Predictions of a model fitted to DFT for real and hypothetical materials (not first-principles results)

orthorhombic AuKPo [No. 51]; ML-r2SCAN + spin-orbit coupling; spin-splitting parameter α of the valence band 0.0000 eV Å
amorphous Al0.65La0.24Ti0.11O1.555; ML-r2SCAN+rVV10 (remark: a learned potential made the glass); average bond length 2.055 angstrom